# Predictions of a model fitted to DFT for known or invented materials (not first-principles results)

CaGe4O9 (P321), (10-11) surface, from the bulk band edges by ML-HSE06 => electron affinity 3.9 eV
CsMgBr3 (C2221), (110) surface, from the bulk band edges by ML-HSE06 => electron affinity 1.3 eV
YCl₃ (0001) (R-3, no. 148), from the bulk band edges by ML-HSE06 => electron affinity 3.0 eV
Ca₂YNbO₆ (010) (P2₁/c, no. 14), from the bulk band edges by ML-r2SCAN => electron affinity 2.7 eV
HfZr₃Se₁₂ (11-1) (C2/m, no. 12), from the bulk band edges by ML-HSE06 => electron affinity 4.8 eV
La₂InN₃ (010) (C2/c, no. 15), from the bulk band edges by ML-HSE06 => electron affinity 0.6 eV
CaIn₂ZrO₆ (10-14) (R3, no. 146), from the bulk band edges by ML-r2SCAN => electron affinity 3.4 eV
HgMgTe2 (Cm), (30-1) surface, from the bulk band edges by ML-r2SCAN+rVV10 => electron affinity 4.5 eV
NdSF (101) (P4/nmm, no. 129), from the bulk band edges by ML-HSE06 (remark: 4f levels left out) => electron affinity 4.4 eV
CaSiN₂ (100) (Pnma, no. 62), from the bulk band edges by ML-HSE06 => electron affinity -0.7 eV
Rb₃NbS₄ (010) (Fdd2, no. 43), from the bulk band edges by ML-HSE06 => electron affinity 2.0 eV
Zn₂GaO₂(BO₃) (Pbam, no. 55), (010) surface plane, from the bulk band edges by ML-HSE06 => electron affinity 3.5 eV